SrTi₀.₅Hf₀.₅O₃/Ba₀.₅Sr₀.₅Hf₀.₂₅Ti₀.₇₅O₃ heterojunction, coherently strained to (001)-oriented BaSnO₃; an ML model of a dielectric-dependent hybrid+SOC (remark: this method failed a lab check); CBO (Ba₀.₅Sr₀.₅Hf₀.₂₅Ti₀.₇₅O₃ − SrHf₀.₅Ti₀.₅O₃) -0.8 eV
SrSnO3/LaAl0.25Y0.75O3 on Ba0.5Pb0.5Hf0.5Ti0.5O3(001); an ML model of a dielectric-dependent hybrid+SOC (remark: this method failed a lab check); CBO (LaAl₀.₂₅Y₀.₇₅O₃ − SrSnO₃) 3.1 eV
Pb₀.₅Sr₀.₅ZrO₃/PbTi₀.₅Sn₀.₅O₃ heterojunction, coherently strained to (001)-oriented BaZrO₃; an ML model of a dielectric-dependent hybrid+SOC (remark: this method failed a lab check); CBO (PbSn₀.₅Ti₀.₅O₃ − Sr₀.₅Pb₀.₅ZrO₃) -1.4 eV
β-Al₁.₂₅In₀.₂₅Ga₀.₅O₃/β-In₀.₂₅Al₀.₇₅GaO₃ heterojunction, coherently strained to (2̄01)-oriented β-Al₀.₅Ga₁.₅O₃; an ML model of a dielectric-dependent hybrid+SOC (remark: this method failed a lab check); CBO (β-Al₀.₇₅In₀.₂₅GaO₃ − β-Al₁.₂₅In₀.₂₅Ga₀.₅O₃) -0.3 eV
β-AlGa₀.₅In₀.₅O₃/β-AlGa₀.₇₅In₀.₂₅O₃ heterojunction, coherently strained to (001)-oriented β-Al₀.₅Ga₁.₅O₃; an ML model of a dielectric-dependent hybrid+SOC (remark: this method failed a lab check); CBO (β-AlIn₀.₂₅Ga₀.₇₅O₃ − β-AlIn₀.₅Ga₀.₅O₃) 0.5 eV
Pb₀.₅Ca₀.₅HfO₃/SrSnO₃ heterojunction, coherently strained to (001)-oriented Ba₀.₅Pb₀.₅TiO₃; an ML model of a dielectric-dependent hybrid+SOC (remark: this method failed a lab check); CBO (SrSnO₃ − Ca₀.₅Pb₀.₅HfO₃) -1.7 eV
BiY₀.₇₅Al₀.₂₅O₃/PbHf₀.₅Zr₀.₅O₃ heterojunction, coherently strained to (001)-oriented KNbO₃; an ML model of a dielectric-dependent hybrid+SOC (remark: this method failed a lab check); CBO (PbZr₀.₅Hf₀.₅O₃ − BiAl₀.₂₅Y₀.₇₅O₃) -0.7 eV
Bi₀.₅La₀.₅AlO₃/LaSc₀.₇₅Al₀.₂₅O₃ heterojunction, coherently strained to (001)-oriented Ba₀.₅Pb₀.₅Zr₀.₂₅Sn₀.₇₅O₃; an ML model of a dielectric-dependent hybrid+SOC (remark: this method failed a lab check); CBO (LaAl₀.₂₅Sc₀.₇₅O₃ − La₀.₅Bi₀.₅AlO₃) 1.9 eV
LaAlO₃/CaGeO₃ heterojunction, coherently strained to (001)-oriented Sr₀.₅Ca₀.₅TiO₃; an ML model of a dielectric-dependent hybrid+SOC (remark: this method failed a lab check); CBO (CaGeO₃ − LaAlO₃) -1.7 eV
BaZr0.5Ti0.5O3/LaAl0.5In0.5O3 on SrTiO3(001); an ML model of a dielectric-dependent hybrid+SOC (remark: this method failed a lab check); CBO (LaAl₀.₅In₀.₅O₃ − BaZr₀.₅Ti₀.₅O₃) 2.2 eV
β-Ga₁.₇₅In₀.₂₅O₃/β-Ga₀.₅Al₁.₅O₃ heterojunction, coherently strained to (010)-oriented β-Ga₂O₃; an ML model of a dielectric-dependent hybrid+SOC (remark: this method failed a lab check); CBO (β-Al₁.₅Ga₀.₅O₃ − β-In₀.₂₅Ga₁.₇₅O₃) 1.7 eV
CaTi₀.₇₅Hf₀.₂₅O₃/BiLu₀.₅Sc₀.₅O₃ heterojunction, coherently strained to (001)-oriented KTaO₃; an ML model of a dielectric-dependent hybrid+SOC (remark: this method failed a lab check); CBO (BiSc₀.₅Lu₀.₅O₃ − CaHf₀.₂₅Ti₀.₇₅O₃) 0.7 eV
La0.5Bi0.5ScO3/BaTiO3 on YInO3(001); an ML model of a dielectric-dependent hybrid+SOC (remark: this method failed a lab check); CBO (BaTiO₃ − La₀.₅Bi₀.₅ScO₃) -1.3 eV
β-In₀.₅Al₁.₅O₃/β-Al₀.₇₅In₀.₅Ga₀.₇₅O₃ heterojunction, coherently strained to (2̄01)-oriented β-In₀.₂₅Ga₁.₇₅O₃; an ML model of a dielectric-dependent hybrid+SOC (remark: this method failed a lab check); CBO (β-Al₀.₇₅In₀.₅Ga₀.₇₅O₃ − β-Al₁.₅In₀.₅O₃) -0.7 eV
AgSbO₃/Pb₀.₅Sr₀.₅TiO₃ heterojunction, coherently strained to (001)-oriented BaSnO₃; an ML model of a dielectric-dependent hybrid+SOC (remark: this method failed a lab check); CBO (Sr₀.₅Pb₀.₅TiO₃ − AgSbO₃) 1.9 eV
LaYO₃/BiScO₃ heterojunction, coherently strained to (001)-oriented Ba₀.₅Pb₀.₅TiO₃; an ML model of a dielectric-dependent hybrid+SOC (remark: this method failed a lab check); CBO (BiScO₃ − LaYO₃) -2.5 eV
β-Ga₀.₇₅Al₁.₂₅O₃/β-Ga₁.₅Al₀.₅O₃ heterojunction, coherently strained to (001)-oriented β-Ga₂O₃; an ML model of a dielectric-dependent hybrid+SOC (remark: this method failed a lab check); CBO (β-Al₀.₅Ga₁.₅O₃ − β-Al₁.₂₅Ga₀.₇₅O₃) -0.7 eV
LaSc₀.₅Al₀.₅O₃/SrHf₀.₂₅Zr₀.₇₅O₃ heterojunction, coherently strained to (001)-oriented SrTiO₃; an ML model of a dielectric-dependent hybrid+SOC (remark: this method failed a lab check); CBO (SrZr₀.₇₅Hf₀.₂₅O₃ − LaAl₀.₅Sc₀.₅O₃) -0.9 eV
KSb₀.₂₅Nb₀.₇₅O₃/NaSbO₃ heterojunction, coherently strained to (001)-oriented LaScO₃; an ML model of a dielectric-dependent hybrid+SOC (remark: this method failed a lab check); CBO (NaSbO₃ − KNb₀.₇₅Sb₀.₂₅O₃) -0.8 eV
BaHf0.5Ge0.5O3/LaAl0.25Lu0.75O3 on BaTiO3(001); an ML model of a dielectric-dependent hybrid+SOC (remark: this method failed a lab check); CBO (LaAl₀.₂₅Lu₀.₇₅O₃ − BaHf₀.₅Ge₀.₅O₃) 0.9 eV
LaAl0.5Y0.5O3/YInO3 on LaSc0.25In0.75O3(001); an ML model of a dielectric-dependent hybrid+SOC (remark: this method failed a lab check); CBO (YInO₃ − LaAl₀.₅Y₀.₅O₃) -1.8 eV
β-In₀.₅Al₁.₅O₃/β-In₀.₂₅Al₀.₇₅GaO₃ heterojunction, coherently strained to (010)-oriented β-AlIn₀.₂₅Ga₀.₇₅O₃; an ML model of a dielectric-dependent hybrid+SOC (remark: this method failed a lab check); CBO (β-Al₀.₇₅In₀.₂₅GaO₃ − β-Al₁.₅In₀.₅O₃) -0.3 eV
Ba₀.₅Pb₀.₅Zr₀.₅Ge₀.₅O₃/KNbO₃ heterojunction, coherently strained to (001)-oriented SrTiO₃; an ML model of a dielectric-dependent hybrid+SOC (remark: this method failed a lab check); CBO (KNbO₃ − Ba₀.₅Pb₀.₅Zr₀.₅Ge₀.₅O₃) -2.0 eV
β-Ga₁.₇₅In₀.₂₅O₃/β-Ga₀.₇₅Al₁.₂₅O₃ heterojunction, coherently strained to (2̄01)-oriented β-Al₀.₇₅Ga₁.₂₅O₃; an ML model of a dielectric-dependent hybrid+SOC (remark: this method failed a lab check); CBO (β-Al₁.₂₅Ga₀.₇₅O₃ − β-In₀.₂₅Ga₁.₇₅O₃) 1.2 eV